# Properties predicted by machine learning for known or invented materials

Mn2Pt5Ge (space group Cmmm) / ML-r2SCAN, from the Fermi surface / mean plasma frequency 2.88 eV
NaAu2Tl (space group Pmma) / ML-r2SCAN meta-GGA / plasma frequency 5.04 eV
FeSn2Ge (space group Cmce) / ML-r2SCAN meta-GGA / plasma frequency 2.85 eV
RbSrPdAu (space group F-43m) / ML-r2SCAN meta-GGA / plasma frequency 2.09 eV
LaPd (space group Cmcm) / ML-r2SCAN meta-GGA / plasma energy in r2SCAN 4.87 eV
Eu2Sc5Ag3 (space group Pmmm) / ML-r2SCAN meta-GGA / plasma frequency 1.84 eV
Sc6MgBi2 (space group P-62m) / ML-r2SCAN meta-GGA / plasma frequency 1.88 eV
Sc4Pd3Au2 (space group C2/m) / ML-r2SCAN meta-GGA / plasma frequency 3.69 eV
Sc2ZrSe4 (space group I4/mmm) / ML-r2SCAN+rVV10 / plasma frequency 3.61 eV
ScV2O4 (space group I4_1/amd) / ML-r2SCAN+U / plasma frequency 1.20 eV
Y4Mg4Tl3Ge2 (space group P4/mbm) / ML-r2SCAN meta-GGA / plasma frequency 2.76 eV
Zr4In2Ir9Pd9 (space group I4/mmm) / ML-r2SCAN meta-GGA / plasma frequency 3.62 eV
Sr5Si2BrF (space group I4/mcm) / ML-r2SCAN, from the Fermi surface / mean plasma frequency 0.45 eV
ZnGa2Zr (space group P4/mmm) / ML-r2SCAN meta-GGA / plasma frequency 6.25 eV
Mg2Pd (space group Pca2_1) / ML-r2SCAN meta-GGA / plasma frequency 5.25 eV
ZrV2W2Ge10 (space group C2) / ML-r2SCAN meta-GGA / plasma frequency 2.72 eV
Y3Zn4Al2 (space group C2/m) / ML-r2SCAN meta-GGA / plasma frequency 3.90 eV
Lu2CoCu3Ga4 (space group P-4m2) / ML-r2SCAN meta-GGA / plasma frequency 4.01 eV
ScP (scandium phosphide) (space group Fm-3m) / ML-r2SCAN meta-GGA / plasma frequency 2.68 eV
Hf3Sc3Al2 (space group R32) / ML-r2SCAN meta-GGA / plasma frequency 2.63 eV
Ca2Y2Bi2Te5Se (space group I4/mmm) / ML-r2SCAN+rVV10 / plasma frequency 4.35 eV
Ni9GaB8 (space group Cmcm) / ML-r2SCAN meta-GGA / plasma frequency 2.70 eV
BaNb3Al9 (space group C2/m) / ML-r2SCAN meta-GGA / plasma frequency 2.62 eV
SrLiMgAl2 (space group P-3) / ML-r2SCAN meta-GGA / plasma frequency 3.95 eV